Properties predicted by machine learning for materials that may not exist (not calculations).

an Au(001)/Ti-terminated Ti5Si3(0001) stack was studied in ML-r2SCAN+rVV10 (remark: this method failed a lab check), where its work of separation equals 3.50 J/m².
amorphous 72.3HfO2-13Al2O3-14.7ZrO2 (mol%) was studied in ML-r2SCAN with HSE06's shift (remark: a learned potential made the glass; this method failed a lab check), where its estimated Tauc gap equals 5.44 eV.
Within ML-HSE06 with spin–orbit coupling, Zn0.1875Cd0.8125Se/AlAs0.75Sb0.25 on ZnSe0.375Te0.625(001) (remark: this method failed a lab check) is found to have an electron barrier from the first layer into the second of 0.82 eV.
CuGa2SSe2 [I-4m2] was studied in ML-r²SCAN, where its mean lattice thermal conductivity with one isotope of each element at 300 K by the Boltzmann equation in r2SCAN equals 7.8 W/(m K).
LiZnAs [P4/nmm] was studied in ML-r²SCAN, where its bulk modulus equals 53 GPa.
Within ML-r2SCAN with HSE06's shift, amorphous As14Sn6Pb75Se5 (remark: a learned potential made the glass; this method failed a lab check) is found to have an estimated Tauc gap of 0.91 eV.
Within ML-r2SCAN+U and HSE06, MnMg22Cu2O28 [C2/m, no. 12] is found to have an electronic permittivity of 3.49.
Within ML-r2SCAN with HSE06 band edges, a HfC contact on AlN(0001) (remark: this method failed a lab check) is found to have an electron barrier of 3.22 eV.
amorphous Pb38As37Ba25 oxide was studied in ML-r²SCAN (remark: a learned potential made the glass), where its static dielectric constant equals 13.9.
amorphous Zr65Nb30Ba5 oxide was studied in ML-r2SCAN with HSE06's shift (remark: a learned potential made the glass; this method failed a lab check), where its estimated Tauc gap equals 4.45 eV.
a film of Ni3Sn4(100) on tetragonal MoO2(100), lattice match 2 was studied in ML-r2SCAN+rVV10 (remark: this method failed a lab check), where its work of separation equals 1.48 J/m².
ordered Sc10InSi0.5Ge1.5P3 [R-3m, no. 166] was studied in ML-HSE06, where its estimated band gap equals 0.00 eV.